Predictions of a model fitted to DFT for possibly hypothetical materials (not simulated directly)

Formula & Symmetry & System & Method & Remark & Result \\
\hline
MgZnCd6Te4Se4 & P21 & - & ML-r²SCAN+rVV10 and r²SCAN & - & hole polaron binding 21.3 meV \\
Tb$_{2}$Hf$_{3}$InSi$_{7}$ & R-3, #148 & - & ML-r²SCAN & - & rms Fermi velocity 4.55 ×10⁵ m/s \\
interface between Tl(0001) and PbF$_{2}$(110) (fluorite structure) & - & - & ML-r²SCAN+rVV10 & this method failed a lab check & work of adhesion (at most twice the metal's surface energy) 0.368 J/m² \\
BaSrSi$_{12}$ & Fm-3m, #225 & - & ML-r²SCAN & - & mean interband ε2 from 800 to 2500 nm 17.1 \\
La3HfZn2Ni4 & Cm & - & ML-r²SCAN & - & reflectance (550 nm) 56.8 % \\
(O$_{2}$)NbF$_{5}$ & C2, #5 & - & ML-r²SCAN+rVV10 & - & universal anisotropy index 3.7 \\
Sc$_{3}$Mo$_{7}$Sb$_{8}$ & R-3m, #166 & - & ML-r²SCAN & - & net magnetic moment 0.000 μB/atom \\
Ni2In5Bi5 & C2/m & - & ML-r²SCAN+rVV10 & - & plasmonic quality −ε1/ε2 at 633 nm 0.50 \\
LiTiO(AsO4) & C2/c & (010) surface & ML-r²SCAN & - & estimated gap at face 3.02 eV \\
Cr$_{2}$Mg & Pmmn, #59 & - & ML-r²SCAN & - & magnetisation 0.002 T \\
Sr$_{2}$LaGa$_{3}$Sn$_{4}$ & P-4m2, #115 & - & ML-r²SCAN & - & daylight through a 10 nm film 22.0 % \\
RbBr$_{2}$F$_{11}$ & I4/mcm, #140 & - & ML-r²SCAN + spin-orbit coupling & - & valence spin splitting coefficient α 0.0000 eV Å \\